Machine-learning estimates, not calculations

1. Co2MnAl(100) grown on TiW(100) [bcc (100)]: ML-estimated r2SCAN+rVV10 work of separation (WoS) 4.49 J m-2